Values estimated by a neural network (not first-principles results):

compound, symmetry, theory, index of refraction at 589 nm
Fr3Cs3Nb4Br18, "Cmc21, orthorhombic", ML-r2SCAN shifted to the HSE06 gap + SOC, 1.98
RbBaBr2Cl, Cmcm, ML-r2SCAN+rVV10 shifted to the HSE06 gap, 1.71
NaSc3Zn4N6, "Cc, monoclinic", ML-r2SCAN shifted to the HSE06 gap, 2.63
Rb2KLuBr6, "P21/c, monoclinic", ML-r2SCAN+rVV10 shifted to the HSE06 gap, 1.73
BaSbO2Br, "Cmcm, orthorhombic", ML-r2SCAN+rVV10 shifted to the HSE06 gap, 2.06
TeH12C12O5, "P1, triclinic", ML-r2SCAN+rVV10 shifted to the HSE06 gap, 1.88
LiAl4BO8, "F-43m, cubic", ML-r2SCAN shifted to the HSE06 gap, 1.69
NH4HF2, "Pmna, orthorhombic", ML-r2SCAN+rVV10 shifted to the HSE06 gap, 1.39